These calculated values have been blurred a little, so none is exact.

Our approximate HSE06 with spin–orbit coupling estimate of the E$_{v}$(first layer) - E$_{v}$(second layer) for the In$_{0.375}$Al$_{0.625}$P/In$_{0.0625}$Ga$_{0.9375}$As heterojunction, pseudomorphic on GaAs(110) is about -0.81 eV.
As for the In$_{0.6875}$Al$_{0.3125}$As/In$_{0.4375}$Al$_{0.5625}$As$_{0.375}$P$_{0.625}$ heterojunction, pseudomorphic on AlP$_{0.4375}$Sb$_{0.5625}$(001), the E$_{v}$(first layer) - E$_{v}$(second layer) with approximate HSE06 with spin–orbit coupling comes out at about 0.45 eV.
The approximate dielectric-dependent hybrid with spin–orbit coupling number for the E$_{v}$(first layer) - E$_{v}$(second layer) of the β-Al$_{1.25}$Ga$_{0.75}$O$_{3}$/β-Ga$_{2}$O$_{3}$ heterojunction, pseudomorphic on β-Ga$_{2}$O$_{3}$(010) (remark: this method failed a lab check: barrier for holes) is -0.12 eV.
The approximate HSE06 with spin–orbit coupling data give the E$_{v}$(first layer) - E$_{v}$(second layer) for the Al$_{0.75}$Ga$_{0.25}$N/GaN heterojunction, pseudomorphic on AlN(0001) (remark: this method failed a lab check: barrier for holes) as -0.71 eV.
Based on approximate HSE06 with spin–orbit coupling, the E$_{v}$(first layer) - E$_{v}$(second layer) for the Zn$_{0.75}$Mg$_{0.25}$S$_{0.3125}$Te$_{0.6875}$/In$_{0.375}$Ga$_{0.625}$As heterojunction, pseudomorphic on InP(110) is estimated at about -0.32 eV.
With the approximate dielectric-dependent hybrid with spin–orbit coupling functional, the E$_{v}$(first layer) - E$_{v}$(second layer) for the PbTiO$_{3}$/K$_{0.5}$Na$_{0.5}$NbO$_{3}$ heterojunction, pseudomorphic on KNbO$_{3}$(001) works out to 1.01 eV.
With the approximate HSE06 with spin–orbit coupling functional, the E$_{v}$(first layer) - E$_{v}$(second layer) for the In$_{0.375}$Ga$_{0.625}$As/AlAs$_{0.8125}$Sb$_{0.1875}$ heterojunction, pseudomorphic on InP(110) works out to 0.14 eV.
In the approximate dielectric-dependent hybrid with spin–orbit coupling description of the β-Al$_{1.25}$Ga$_{0.75}$O$_{3}$/β-Al$_{0.5}$In$_{0.25}$Ga$_{1.25}$O$_{3}$ heterojunction, pseudomorphic on β-Ga$_{2}$O$_{3}$(010) (remark: this method failed a lab check: barrier for holes), the E$_{v}$(first layer) - E$_{v}$(second layer) is about -0.05 eV.
When the Al$_{0.75}$Ga$_{0.25}$Sb/InAs heterojunction, pseudomorphic on GaSb(001) is treated with approximate HSE06 with spin–orbit coupling, the E$_{v}$(first layer) - E$_{v}$(second layer) is -0.05 eV.
